Machine-learning estimates, not calculations

baddeleyite-type HfO2, tellurium replacing an oxygen atom next to titanium on the hafnium site / ML-HSE06 / energy released by the reaction Te_O(+6) + Ti_Hf(0) → Te_O–Ti_Hf(+6) 1.32 eV
4H-SiC (P63mc), interstitial Mn as a nearest neighbour of an extra N atom between lattice sites / ML-estimated HSE06 (remark: shallow levels aren't counted) / (+1/0) level measured from the valence band maximum 1.88 eV